Estimates only: a machine-learned model predicted what each named method would give, and no value below is a calculation or measurement. Some random noise has been added.

Property: relaxed film-substrate work of separation; system: an interface holding 3.5e14 atoms/cm² of H between gold (111) and tin dioxide (110) (rutile type) (remark: this method failed a lab check: a work of adhesion's change between two substrates); surrogate r²SCAN+rVV10 value: 0.5 J m⁻².
Here the work of separation after relaxation for a film of chromium (110) on C-terminated tungsten carbide (0001) (tungsten carbide type) with 9.6 Ti atoms per square nanometre at the interface (remark: not checked against measurements) is given by surrogate DFT (r2SCAN) as 3.90 J m⁻².
For a vacancy whose nearest neighbours include three Ge in diamond cubic Si (Fd-3m), we find the surrogate hybrid DFT (HSE06) cluster binding energy (isolated neutral vacancy and dopants minus the neutral cluster) to be 1.03 eV.
The surrogate hybrid DFT (HSE06) prediction for the complex binding energy (positive if bound) for neutral defects of a pair made of substitutional F and F in an interstitial position in diamond (C) is 6.5 eV.
Based on surrogate hybrid DFT (HSE06), the association energy for neutral defects (> 0 is attractive) for the Fe-Ca pair (FeSi–CaGe) in zinc-blende Si₀.₅Ge₀.₅ (F-43m, atomically ordered alloy) is estimated at 1.6 eV.
According to surrogate DFT (r2SCAN), the work of adhesion (energy per area to part the interface into relaxed surfaces, leaving the impurity where the energy is lower) for niobium (110) on Ta-terminated tantalum nitride (0001) (tungsten carbide structure) with 12.4 atoms of Mn per square nanometre between them (remark: not checked against measurements) equals 4.88 J m⁻².
According to surrogate hybrid DFT (HSE06), the binding energy of the complex for neutral pair from neutral constituents (isolated defects minus complex) for a B-for-Zn substitution adjacent to a Bi-for-Zn substitution in cubic ZnTe equals 0.7 eV.
Q: What is the surrogate hybrid DFT (HSE06) binding energy (positive if they attract) (between neutral defects) for a vacancy of O next to Sb on O's site in wurtzite BeO (P63mc)? A: 3.9 eV.
Method: surrogate r²SCAN+rVV10; property: relaxed work of separation (impurity left on the energetically preferred surface); structure: the interface between osmium (0001) and B-terminated niobium diboride (0001) (aluminium diboride type) containing 3.4e14 atoms/cm² of Al (remark: this method has passed no lab check, and failed one on pairs that react); value: 2.27 J m⁻².
According to surrogate hybrid DFT (HSE06), the binding energy (positive if they attract) (between neutral defects) for a complex of a chromium-on-strontium substitution and fluorine at an interstitial site (Cr_Sr–F_i) in antiferrodistortive strontium titanium oxide equals about 5.0 eV.
Here the binding energy of the complex (neutral defects, energy cost of separating the pair) for bismuth on a lattice site paired with a nitrogen interstitial (Bi_Ge–N_i) in Ge is given by surrogate hybrid DFT (HSE06) as about 0.8 eV.
